ML-r²SCAN gives Tl3LuSi2O7 in P6_3/mmc an effective mass of holes of 1.75 m_e.

ML-r²SCAN gives the (110) surface of ZrO2 in Pnma a γ_surf of 1.28 J m⁻².

ML-r²SCAN predicts that neutral v_F in Sr2Mg2Ti2OF2 in I4/mmm (F-rich limit) has a formation enthalpy of 6.14 eV.

ML-r²SCAN predicts that Ba6ScAl3Bi2O15 in Cm has an effective mass of holes of 3.7 m_e.

ML-r2SCAN with HSE06 band edges predicts that RuGa on top of ZnO(10-10) (remark: this method failed a lab check) has an n-type barrier height of -0.02 eV.

ML-r2SCAN+rVV10 predicts that Cs3Rb2Br5 in C2/m has an electron effective mass of 0.39 m_e.

ML-r2SCAN+rVV10 with HSE06 band edges gives a film of TiW(111) [bcc (111)] on Ge3N4(10-10) (remark: this method failed a lab check) an n-type barrier height of 1.11 eV.

ML-r²SCAN gives CaHf(BO3)2 in R-3 an electron effective mass of 1.80 m_e.

ML-r²SCAN predicts that SrCa3Mg2Zr4O14 in P1 has an εs of 28.1.

ML-G0W0 with spin-orbit coupling gives C9H9NO3S in P-1 a predicted E_gap of 5.23 eV.

ML-r²SCAN predicts that Sc2Nb2Fe8SnB5 in P21/m has a predicted E_gap of 0.00 eV.

ML-r²SCAN gives Ba4In5Ag11 in Cmmm a predicted E_gap of 0.00 eV.

ML-HSE predicts that BaZn2Mn3O9 in Imma has a predicted E_gap of 2.47 eV.

ML-r²SCAN gives Zn4Fe19O32 in Cm a predicted E_gap of 0.04 eV.

ML-r2SCAN+rVV10 predicts that amorphous Bi51Sn49 oxide (remark: a learned potential made the glass) has a density of 7.55 g cm⁻³.

ML-r²SCAN gives SrPdRhO6 in P312 (absolute temperature 300 K) a kL (no isotope scattering) of 7.0 W/(m·K).

ML-r2SCAN with HSE06's shift gives amorphous Zr34Hf32Y20Al14 oxide (remark: a learned potential made the glass; this method failed a lab check) a predicted E_Tauc of 5.34 eV.

ML-r²SCAN predicts that Li on top of AlGaN2(10-10) has an interfacial energy γ of -0.11 J m⁻².

ML-r²SCAN predicts that Li9V3Cd12Ga2S27 in P-1 has an effective mass of holes of 3.19 m_e.

ML-r2SCAN+rVV10 predicts that neutral v_Ca in Ca6AlSb4P in P2_1/c (Ca-rich limit) has a formation enthalpy of 3.85 eV.

ML-r2SCAN+rVV10 with HSE06 band edges predicts that a film of NbSb2(001) on AlPO4(10-10) (remark: this method failed a lab check) has an n-type barrier height of 1.09 eV.

ML-r²SCAN gives a (100)-oriented surface of BYF in C2/m an ionization potential (IP) of 8.90 eV.

ML-r2SCAN+U predicts that V3Ni7P9H6O38 in P-1 has an effective mass of holes of 20.0 m_e.

ML-HSE gives IrAuB in Fddd a predicted E_gap of 0.00 eV.

ML-r²SCAN gives KSb(PO4)2 in P-3 a ΔHf of -2.16 eV per atom.

ML-r²SCAN predicts that Sr3O2S in P-3m1 has an electron effective mass of 0.51 m_e.

ML-r²SCAN gives Y6Mg6Ga5Cu2SnPt4 in P-62m a G-modulus of 42.7 GPa.

ML-DD-RSH-CAM predicts that W_Y in Y5Mn2Cu3W10O40 in C2/c (remark: further charges may be stable) has a (+1/0) thermodynamic transition level above the valence band edge of 1.64 eV.

ML-r²SCAN gives a (111)-oriented surface of ScIrAl5 in P4/mmm an E_vac − EF of 4.26 eV.

ML-r2SCAN+rVV10 predicts that a-Al0.59Ti0.35Hf0.06O1.705 (remark: a learned potential made the glass) has a density of 3.97 g cm⁻³.

ML-r²SCAN gives Ni4B3 on top of AlN(0001) an interfacial energy γ of 2.20 J m⁻².

ML-r2SCAN+U, with PBEsol+U's ε∞ gives ZnTi2Sn2O8 in P1 an εs of 30.5.